Please note that all values here are machine-learned estimates of the indicated method's results, not actual calculations or measurements. Some random noise has been added.

The ML-estimated HSE06 functional places the binding energy (neutral defects, positive means attraction) for the Zn_Ge-Li_i complex in diamond-cubic Ge at 1.4 eV.
Based on ML-estimated HSE06, the binding energy (positive if they attract) (between neutral defects) for the Bi-Ni pair (Bi_Si–Ni_Si) in silicon is estimated at 1.1 eV.
With ML-estimated HSE06, the Eb for neutral defects (isolated defects minus complex) for the (Cr(i) + Cu(Ge)) complex in diamond-cubic Ge is about 1.70 eV.
For an interstitial carbon atom neighboring germanium-site tungsten (Cᵢ–W_{Ge}) in zinc-blende SiGe (an ordered alloy), the binding energy (energy released on pairing) for neutral defects expected from ML-estimated HSE06 is about 2.7 eV.
Result for the Mg_Ge-W_i associate in diamond-cubic germanium (Fd-3m, no. 227), ML-estimated HSE06 level, association energy (neutral defects, positive means attraction): 1.9 eV.
The Eb (positive = bound) for neutral defects obtained with ML-estimated HSE06 for the Co-Mn pair (Coᵢ–Mn_Si) in Si-I is 1.7 eV.
